Output of a DFT surrogate.

With ML-r2SCAN+U, we obtain for Sr5Cr3F19 (P1) an electron band mass of 14.2 m₀.
With ML-r2SCAN, we obtain for EuNaO2 (P63/mmc) an electron band mass of 10.3 m₀.
Calculations on LiSi3N4 (Cm) with ML-r2SCAN yield an electron band mass of 0.80 m₀.
With ML-r2SCAN+rVV10, we obtain for Sc4Y2Rb3K3Te12 (Imm2) an electron band mass of 0.76 m₀.
With ML-r2SCAN+U, we obtain for MnGeBO5 (P-1) an electron band mass of 3.6 m₀.
With ML-r2SCAN+rVV10, we obtain for Cs3K2UNiSe13S9 (P2/m) an electron band mass of 8.3 m₀.
With ML-r2SCAN+rVV10, we obtain for PaZn3Ge2Te6 (C2/m) an electron band mass of 1.48 m₀.
With ML-r2SCAN+rVV10, we obtain for C5H5Cu2Cl2NS (P21/c) an electron band mass of 5.7 m₀.
Calculations on AlLiGeS4 (I-4) with ML-r2SCAN yield an electron band mass of 1.05 m₀.
With ML-r2SCAN, we obtain for SrAl2GeMo9O32 (P21/c) an electron band mass of 6.5 m₀.
Calculations on calcium iodate (C2) with ML-r2SCAN yield an electron band mass of 1.77 m₀.
Calculations on Ga12ZnK4P10 (I-43m) with ML-r2SCAN yield an electron band mass of 0.37 m₀.
Calculations on Po7GeO16 (P-1) with ML-r2SCAN yield an electron band mass of 1.11 m₀.
With ML-r2SCAN+rVV10, we obtain for Re14H15Nb3O5S2 (P1) an electron band mass of 3.2 m₀.
With ML-r2SCAN+U, we obtain for bismuth titanate (I-43d) an electron band mass of 3.0 m₀.
Calculations on Sn12Ti3PdO32 (Fmmm) with ML-r2SCAN yield an electron band mass of 2.10 m₀.